Output of a DFT surrogate for materials that may not exist (not first-principles results).

When the rubidium chromium copper fluoride RbCrCuF8 [No. 12] is calculated with ML-r2SCAN meta-GGA, the Young's modulus is 45.6 GPa.
When filled skutterudite CeOs4P12 is calculated with ML-r2SCAN meta-GGA, the Young's modulus is 317 GPa.
We ran ML-r2SCAN meta-GGA on Ti12Ag2Ir25Au2 intermetallic [No. 2] and found that its Young's modulus is 325 GPa.
When AgPO2 [No. 166] is calculated with ML-r²SCAN+rVV10, the Young's modulus is 48.0 GPa.